Formula	Symmetry	Theory	Remark	Result
Sb₈Se₉S₃	P1̄	ML-GW (G₀W₀@r2SCAN)	-	estimated band-gap energy 1.61 eV
Na6Hf2Pb2Se2O7	P-3m1	ML-r2SCAN meta-GGA	-	effective hole mass 1.08 mₑ
Pb₀.₅Sr₀.₅ZrO₃/silver tantalate (substrate: PrScO₃(001))	-	an ML model of a dielectric-dependent hybrid + spin-orbit coupling	this method failed a lab check	conduction band offset ΔEc (positive if lower in Sr₀.₅Pb₀.₅ZrO₃) -1.31 eV
amorphous Al74La26 oxynitride with 17% N	-	ML-r2SCAN with HSE06's shift	a learned potential made the glass; this method failed a lab check	estimated Tauc gap 4.78 eV